ML estimates (not calculations):

ML-r²SCAN run on Co4B8W15C9 (space group P2, No. 3) finished: universal anisotropy index (5G_V/G_R + K_V/K_R − 6) = 0.138
ML-r²SCAN run on La2Ni8Sb2As3 (space group Ama2) finished: spectral reflectance R(λ) at 650 nm = 51.3 %
ML-r2SCAN+rVV10 run on Cs2PuO5 (space group P4/mmm, No. 123) finished: energy separation between the two highest valence bands = 0.251 eV
ML-r2SCAN+rVV10 run on Sr2SBr2 (space group P-3m1, No. 164) finished: hole effective mass in the ab plane = 2.30 m_0
ML-r²SCAN run on LaPtZn4 (space group P-6m2, No. 187) finished: visible transmittance T_vis at a film thickness of 10 nm = 30.5 %
ML-r2SCAN+SOC run on Mg10ScTi2Al3O20 (space group P-42m, No. 111) finished: spin-splitting energy ΔE (VB) = 0.00 meV
ML-r²SCAN run on Ta2Ir2InBi (space group I-42d, No. 122) finished: centroid of the phonon DOS = 141 cm^-1
ML-r2SCAN+SOC run on Ag2MoPtSO8 (space group P-1) finished: r2SCAN-calculated gap including spin-orbit effects = 1.69 eV
ML-r²SCAN run on BaZrGe4 (space group P6/mmm, No. 191) (remark: probably metallic, and in good metals electrons carry most of the heat) finished: minimum phonon thermal conductivity = 0.595 W m⁻¹ K⁻¹
ML-r²SCAN run on Sc2HfPd5Ga2 (space group P4/mbm) finished: ħω of the lowest plasmon = 12.4 eV
ML-r²SCAN run on LaCo2Al3 (space group Cmcm, No. 63) finished: unscreened Drude plasma frequency ħω_p = 2.23 eV
ML-r2SCAN+U run on Fe2OsO5 (space group C2/c), at 300 K finished: median v_g (heat carriers) = 3.02 km/s
ML-r²SCAN run on Ba6Cr3Au (space group P21/m, No. 11) finished: energy of formation including the spin-orbit interaction = -0.01 eV/atom
ML-r2SCAN+U run on Fr3W4O4(PO4)3 (space group P1, No. 1), T = 300 K finished: median lifetime of heat-carrying phonons = 6.9 ps
ML-r2SCAN+U shifted to the HSE06 gap run on YMnInO5 (space group C2/m, No. 12) finished: estimated absorption edge offset above E_g = 0.199 eV
ML-r²SCAN run on Y2CoVN4 (space group C2/m, No. 12) finished: average sound velocity = 4.76 km/s